Properties predicted by machine learning for materials that may not exist

Compound  Space group  System  Functional  Remark  Result
amorphous Si–B–Al–O (29.1 at.% Si, 4.1 at.% B, 1 at.% Al and 65.8 at.% O)  -  -  ML-r²SCAN with HSE06's shift  a learned potential made the glass; this method failed a lab check  estimated optical gap E_opt from Tauc extrapolation 8.04 eV
amorphous Si–Zr–O (22.3 at.% Si, 11 at.% Zr and 66.7 at.% O)  -  -  ML-r²SCAN+rVV10  a learned potential made the glass  tensile modulus 72 GPa
PdBi2/1L BiOI junction  -  -  ML-r²SCAN+rVV10 with HSE06 band edges  this method failed a lab check  n-type SBH -0.48 eV
ordered In0.5Al0.5N  Pna21  nitrogen-site carbon (CN)  an ML model of the study of a defect (r²SCAN, against HSE06's band edges)  further charges may be stable  defect formation energy at mid-gap under the most favorable growth conditions 3.90 eV
PbP7O19  C2  -  ML-r2SCAN meta-GGA  -  bulk modulus B 36.2 GPa
TlPbInCl6  P312  -  ML-r²SCAN+rVV10  -  ΔEf -1.34 eV/atom
ZnP2  P43212  (001) slab, from the bulk band edges  ML-r2SCAN meta-GGA  -  VBM depth below vacuum 5.10 eV
CaCu2As2  I4/mmm  -  ML-r2SCAN meta-GGA  -  bulk resistivity at room temperature 37.5 micro-ohm cm
KHfO(As2O7)  P21/c  -  ML-r²SCAN+U  -  mh* 10.0 m_0
Cr6Ga2O  Fm-3m  (100) slab  ML-r²SCAN+rVV10  -  surface energy per unit area 1.82 J m-2
amorphous As0.5Te0.24Se0.19S0.07  -  -  ML-r²SCAN+rVV10  a learned potential made the glass  formation energy 0.05 eV/atom
Mg2Hg2TeSe3  C2  -  ML-HSEsol  -  static relative permittivity 11.7
a-SiO2/(Ag,Y)Ox/a-HfO2 (Ag:Y = 50:50 in the interlayer)  -  -  ML-r2SCAN meta-GGA  a learned potential made the glass; this method failed a lab check; the HfO2 is largely crystalline  Vth change -0.855 V
SmNi2Ge2  I4/mmm  -  ML-r2SCAN meta-GGA  -  shear modulus μ 56 GPa
NiNb2N4  Pbam  -  ML-r²SCAN, quasi-harmonic to first order  -  r2SCAN-calculated average linear thermal expansivity at T = 300 K 7.8 10⁻⁶/K
lithium in aluminum at 800 K  -  -  ML-r2SCAN meta-GGA  -  Gibbs energy of GB segregation -0.21 eV
B1 CdO(100) covered by zinc-blende BN(100)  -  -  ML-r²SCAN+rVV10  this method failed a lab check  work of separation per unit area 2.19 J m-2
β-BaO2H2(10-1)/tetragonal CdAs2(100)  -  -  ML-r²SCAN+rVV10 with HSE06 band edges  -  ΔEv (BaO2H2 relative to CdAs2) -2.91 eV
Ca2PdZn3  R-3m  -  ML-r2SCAN meta-GGA  -  intraband plasma energy at the r2SCAN level 5.55 eV
NaCaScF6·H2O  C2/c  -  ML-r2SCAN meta-GGA  -  mh* 21.6 m_0
amorphous Ga–Zn–Ti–O (26.7 at.% Ga, 8.1 at.% Zn, 5.7 at.% Ti and 59.5 at.% O)  -  -  ML-r2SCAN meta-GGA  a learned potential made the glass  εs 13.3
Sr2Ni2Ag  Immm  (411) slab  ML-r2SCAN meta-GGA  -  work function φ 2.71 eV
Au3La on amorphous ZrO2  -  -  ML-r2SCAN meta-GGA  a learned potential made the glass; this method failed a lab check  Φm,eff 3.76 eV
CuRhP  Pnma  -  ML-r²SCAN, quasi-harmonic to first order  -  r2SCAN-calculated average linear thermal expansivity at T = 300 K 13.3 10⁻⁶/K